Surrogate-model predictions

Formula  Symmetry  System  Theory  Binding energy in the neutral charge state [eV]
HfZrO4  Pc  Si on Hf's site next to Zn on Zr's site, an ordered alloy  ML-HSE06  1.03